Compound & Symmetry & Case & Method & Remark & Result \\
\hline
Th4Ru3 & I-43d & (321) surface & ML-r²SCAN & - & surface energy 1.24 J/m2 \\
R-3m SrCN2(01-12) on Fm-3m SrF2(110) & - & - & ML-r2SCAN+rVV10 with HSE06 band edges & - & valence offset (film less substrate) 4.36 eV \\
CdCu4SiSnS7 & Pc & - & ML-HSE06+D3 & - & predicted band gap 1.67 eV \\
YF3(111) covered by CoAl(110) & - & - & ML-r2SCAN+rVV10 & this method failed a lab check & work of separation 0.63 J/m² \\
Pb0.5Ca0.5TiO3/NaNb0.5Ta0.5O3 heterojunction, (001) orientation, at the in-plane lattice constant of NaTaO3 & - & - & an ML model of a dielectric-dependent hybrid + SOC & this method failed a lab check & electron barrier from the first layer into the second 0.02 eV \\
AlMg6YSb6 & P-1 & (110) surface plane & ML-r2SCAN+rVV10 & - & ionization potential 4.44 eV \\
Bi6Sc2La27Se26 & P4/nmm & - & ML-r²SCAN & - & shear modulus 32.6 GPa \\
HgTl2Cl2F2 & I4/mmm & - & ML-r2SCAN+rVV10 & - & hole mass 1.33 m_e \\
Cu3In3Ga2P2S6 & Cm & - & ML-r2SCAN+rVV10 & - & shear modulus 32.9 GPa \\
monolayer ZrSe3 on HfN(100) & - & - & ML-r2SCAN+rVV10 & - & unrelaxed work of separation 2.81 J/m² \\
ThFe2Ge2 & I4/mmm & - & ML-r²SCAN & - & plasma frequency 2.43 eV \\
glassy Y0.35Ti0.27Hf0.25Ge0.13O1.825 & - & - & ML-r2SCAN+rVV10 & a learned potential made the glass & density 5.93 g/cm³ \\